Values estimated by a neural network for possibly hypothetical materials

Crystal, Space group, Functional, Result
C19H16N2O4, P1, ML-r2SCAN+rVV10, m_h 10.0 m₀
Ag2AuIn3O6, C2/m, ML-r2SCAN+rVV10, m_h 1.12 m₀
Ag2 Pa1 Se6 U1, Fm-3m, ML-r2SCAN+rVV10, m_h 0.53 m₀
CdBiSe2Cl, C2/m, "ML-r2SCAN+rVV10, without spin-orbit coupling, averaged at 300 K, over all directions", mean hole effective mass m_h* 0.98 m₀